Learned estimates of DFT results

When AgK7O4 (P-6m2) is calculated with ML-r2SCAN+rVV10 shifted to the HSE06 gap, the n(589 nm) is 1.80.

We ran ML-r2SCAN shifted to the HSE06 gap on RuVYO6 (C2) and found that its n(589 nm) is 2.85.

When In2SiBr6 (Fmmm) is calculated with ML-r2SCAN+rVV10 shifted to the HSE06 gap, the n(589 nm) is 2.27.

When Sc3LaCa2Se8 (P3m1) is calculated with ML-r2SCAN+rVV10 shifted to the HSE06 gap, the n(589 nm) is 2.84.

We ran ML-r2SCAN+rVV10 shifted to the HSE06 gap on Sb9P9H8S6 (P-1) and found that its n(589 nm) is 3.44.

When C18H42O2OsP2 (P-1) is calculated with ML-r2SCAN+rVV10 shifted to the HSE06 gap, the n(589 nm) is 1.75.

When ordered K2.5Li0.5Sb (P6_3/mmc) is calculated with ML-r2SCAN+rVV10 shifted to the HSE06 gap, the n(589 nm) is 3.15.

We ran ML-r2SCAN+rVV10 shifted to the HSE06 gap on Tl2NaPO4 (Pmn2_1) and found that its n(589 nm) is 2.12.

We ran ML-r2SCAN+U shifted to the HSE06 gap on Cu5Cr2O18As4 (C2) and found that its n(589 nm) is 2.11.

When ZrHfBa2S6 (Fm-3m) is calculated with ML-r2SCAN+rVV10 shifted to the HSE06 gap, the n(589 nm) is 3.39.

We ran ML-r2SCAN+rVV10 shifted to the HSE06 gap on K2YScSe4 (P-3m1) and found that its n(589 nm) is 2.49.

When LaS2H (P2_1/m) is calculated with ML-r2SCAN shifted to the HSE06 gap, the n(589 nm) is 2.31.